Estimated by a model fitted to DFT

1. TiAl(101) bonded to CoSi2(111): ML-predicted r2SCAN+rVV10 (remark: this method has passed no lab check, and failed one on pairs that react) work of separation 3.48 J/m²
2. Al(001) bonded to Ti-terminated CaTiO3(010): ML-predicted r2SCAN+rVV10 (remark: this method failed a lab check: a work of adhesion's change between two substrates) work of separation 1.31 J/m²
3. ScAs(100)/Hf2Te(001) stack: ML-predicted r2SCAN+rVV10 work of separation 1.18 J/m²
4. ScSi(010)/AlTi4N3(0001) stack: ML-predicted r2SCAN+rVV10 work of separation 2.92 J/m²
5. Ta2C(0001)/TbMg(110) stack: ML-predicted r2SCAN+rVV10 work of separation 2.91 J/m²
6. TiTc(110)/TcP3(100) stack: ML-predicted r2SCAN+rVV10 (remark: this method failed a lab check: work of separation) work of separation 3.73 J/m²
7. hexagonal C(0001)/XeF3(10-1) stack: ML-predicted r2SCAN+rVV10 (remark: this method failed a lab check: work of separation) work of separation 0.19 J/m²
8. PtSe2(0001)/Lu2Si2O7(110) stack: ML-predicted r2SCAN+rVV10 (remark: this method failed a lab check: work of separation) work of separation 0.41 J/m²